Neither calculated nor measured, every value below is a machine-learned model's estimate of what the named method would find. Some random noise has been added.

With the ML-estimated HSE06 hybrid DFT functional, the incremental binding energy (separate cluster and interstitial minus the combined complex, all neutral) for the B2V complex in germanium with an interstitial carbon atom attached works out to 4.25 eV.
Going by ML-estimated r2SCAN meta-GGA, the segregation energy (final minus initial energy as the dopant leaves the semiconductor interior for the best interface site) for CoSi2 (fluorite type) on Ge(110) with aluminum on a host lattice site at the interface (remark: an idealized interface) should be -1.35 eV.
For indium occupying one Si site at the interface that SiGe(001) forms with a-La0.6Sc0.4O1.5 (remark: an idealized interface; a learned potential made the glass), the segregation energy (energy change on moving the dopant from inside the semiconductor to its most stable interface site) at the ML-estimated r2SCAN meta-GGA level of theory is -0.45 eV.
[ML-estimated HSE06 hybrid DFT] The binding energy of the complex (neutral defects, positive means attraction) for a defect pair of a carbon atom occupying an oxygen lattice site and platinum in an interstitial position in monoclinic ZrO2 is 4.6 eV.
The binding energy of the complex for neutral defects (isolated defects minus complex) that ML-estimated HSE06 hybrid DFT assigns to manganese at an interstitial site adjacent to a missing boron atom (Mn_i–V_B) in zinc blende boron monoarsenide is about 3.8 eV.
In ML-estimated r2SCAN meta-GGA, the interfacial segregation energy (energy at the preferred interface site, taking the semiconductor interior as zero) associated with Os on Si(001) with an extra silver atom between lattice sites at the interface (remark: an idealized interface) is -2.0 eV.
The ML-estimated HSE06 hybrid DFT prediction for the binding energy (positive if they attract) (between neutral defects) of S on Si's site next to interstitial vanadium in zinc-blende SiGe (F-43m, an ordered alloy) is 1.19 eV.
ML-estimated HSE06 hybrid DFT | a substitutional As impurity at the O site paired with a substitutional Na impurity at the Zr site in baddeleyite (zirconia) | pair binding energy (isolated defects minus complex) for neutral pair from neutral constituents | about 4.2 eV
The ML-estimated HSE06 hybrid DFT functional places the neutral-pair binding energy for ML WS2 containing an added niobium atom on top of the layer and a single rhenium atom replacing W as nearest neighbours at 1.62 eV.
Applied to Ni(111) on zircon-structured HfSiO4(100) with hydrogen at a dose of 2.6e14 cm^-2 where the two meet (remark: this method failed a lab check: a work of adhesion's change between two substrates), ML-estimated r2SCAN+rVV10 gives the work of separation as about 1.00 J m⁻².
For a system consisting of selenium substituting for Si sitting between the LaGe (relaxed from COD 7222537) film and the Si(001) surface (remark: an idealized interface), the ML-estimated r2SCAN meta-GGA energy of segregation (dopant at the optimal interface site minus dopant in the semiconductor) is about -3.6 eV.
The predicted binding energy of the complex (positive if bound) for neutral pair from neutral constituents for interstitial Al next to interstitial Nb in zinc-blende ZnSe (F-43m), using ML-estimated HSE06 hybrid DFT, is about 1.6 eV.
Entry for a layer of Tl(0001) on a substrate of O-terminated delafossite-structured PtCoO2(0001) with nitrogen at a coverage of 0.56 ML sandwiched between them (remark: not checked against measurements): ML-estimated r2SCAN meta-GGA relaxed work of adhesion = 0.0 J m⁻².
For silicon-site bismuth complexed with a tungsten interstitial in zinc-blende SiC, the association energy for neutral defects (positive means attraction) at the ML-estimated HSE06 hybrid DFT level of theory is 0.33 eV.
The best-site segregation energy (interface minus semiconductor interior) that ML-estimated r2SCAN meta-GGA assigns to tellurium substituting for Si placed at the a-Ga0.9Al0.1O1.5-on-Si(001) interface (remark: an idealized interface; a learned potential made the glass) is about -1.2 eV.
The association energy (energy released on pairing) for neutral defects obtained with ML-estimated HSE06 hybrid DFT for Ca on Si's site next to interstitial Ni in Si2N2O (Cmc21) is 6.04 eV.
